Predictions of a model fitted to DFT for possibly hypothetical materials.

We ran ML-DFT (r2SCAN) on Ra2O2H2FCl in P3m1 and found that its estimated band gap is 4.73 eV.
When VTiHfO6 in P42nm is calculated with ML-r2SCAN+U and HSE06, the electronic permittivity is 5.66.
We ran ML-HSE06 + spin-orbit coupling on the In0.625Ga0.375As/CdS heterojunction on InAs0.625P0.375(110) (remark: this method failed a lab check) and found that its hole barrier from the first layer into the second is 1.33 eV.
When KNa2Cl3·2H2O in C2/c is calculated with ML-DFT (r2SCAN), the static dielectric constant is 6.02.
We ran ML-hybrid DFT (HSE06) on amorphous SiAlScON (20.5 at.% Si, 10.7 at.% Al, 8.3 at.% Sc, 42.3 at.% O and 18.1 at.% N) (remark: a learned potential made the glass) and found that its estimated gap with tail states is 4.28 eV.
When the (11-20) surface of Ta5Sn3C in P63/mcm is calculated with ML-DFT (r2SCAN), the work function is 4.52 eV.
We ran ML-DFT (r2SCAN) on Pt21CoFe6Ca2Sr2 in P2/m and found that its shear modulus is 67 GPa.
We ran ML-r2SCAN with HSE06 band edges on lanthanum on the selenium site in La2Se3 in R-3c (remark: further charges may be stable) and found that its transition level above valence band (0/-1) is 2.71 eV.
We ran ML-RPBE on an Al3Nb2C4(10-11) slab in P63/mmc and found that its adsorption energy of CO by RPBE is -1.38 eV.
We ran ML-r2SCAN with HSE06 band edges on the β-Ga2O3(100)–Nb3In interface (remark: this method failed a lab check) and found that its electron barrier is 0.34 eV.
We ran an ML model of a learned potential on amorphous S-Ga (26 at.% Ga, balance S) and found that its density is 2.67 g/cm³.
We ran ML-r2SCANh on Ti12K12TeS29 in C2 and found that its static dielectric constant is 16.3.
We ran ML-DFT (r2SCAN) on ZrSc7N8 in Amm2 and found that its estimated band gap is 0.00 eV.
We ran ML-HSE06 + spin-orbit coupling on the Al0.0625Ga0.9375As/Ge heterojunction on Ge(110) (remark: this method failed a lab check) and found that its electron barrier from the first layer into the second is -0.03 eV.
We ran ML-DFT (r2SCAN) on BaAcMgNbO6 in F-43m and found that its estimated band gap is 3.71 eV.
We ran ML-r2SCAN+rVV10 on a bcc Cr(110)/cubic ErSb(100) stack (remark: this method failed a lab check) and found that its work of separation is 2.34 J/m².
When VB in Cmcm is calculated with ML-DFT (r2SCAN) (remark: without LO-TO splitting), the highest zone-center phonon is 783 cm-1.
We ran ML-DFT (r2SCAN) on the (010) surface of AgZn3F8 in Cm and found that its ionization potential is 8.01 eV.
We ran ML-hybrid DFT (HSE06) on Na3Mg14Cd7P15 in Cm and found that its estimated band gap is 1.73 eV.
When amorphous La61W24Ga15 oxide is calculated with ML-r2SCAN+rVV10 (remark: a learned potential made the glass), the density is 6.33 g/cm³.
When amorphous silicon gallium oxide (Si0.67Ga0.33O1.835) is calculated with ML-r2SCAN+rVV10 (remark: a learned potential made the glass), the density is 2.87 g/cm³.
When BaGeB2Se6 in P1 is calculated with ML-DFT (r2SCAN), the static dielectric constant is 12.0.
We ran ML-HSE06 + spin-orbit coupling on the Si0.96875Ge0.03125/Ge heterojunction on Ge(110) (remark: this method failed a lab check) and found that its hole barrier from the first layer into the second is -0.55 eV.
When amorphous Hf94Co6 oxide is calculated with ML-r2SCAN+rVV10 (remark: a learned potential made the glass), the Young's modulus is 149 GPa.
When PdCd3F6 in P21/c is calculated with ML-DFT (r2SCAN), the electron effective mass is 0.86 m_e.
We ran ML-DFT (r2SCAN) on V2RbSbO8 in Cm and found that its electron effective mass is 3.2 m_e.
When a SrAs2P(0 1 0) slab in P-1 is calculated with ML-DFT (r2SCAN), the work function is 3.42 eV.
We ran ML-DFT (r2SCAN) on the neutral nitrogen vacancy in Zr7Sc8N6 in R-3m (at the N-rich extreme) and found that its formation energy is 4.58 eV.
When a crystalline Lu gate electrode on a-ZrO2, with 7 O/nm² at the interface is calculated with ML-DFT (r2SCAN) (remark: a learned potential made the glass; this method failed a lab check), the effective work function is 3.46 eV.
When an Au3CsFr2F12(0 0 1) slab in C2/c (from the bulk band edges) is calculated with ML-hybrid DFT (HSE06), the ionization potential is 8.25 eV.
We ran ML-DFT (r2SCAN) on Ca/Cu site exchange in CuCaF4 in I4/mcm (charge: 0) and found that its energy to exchange two nearby atoms is 1.81 eV.
We ran ML-r2SCAN+rVV10 with HSE06 band edges on Fm-3m SrF2(110) on C2/c LuNbO4(010) and found that its valence offset (film less substrate) is -1.80 eV.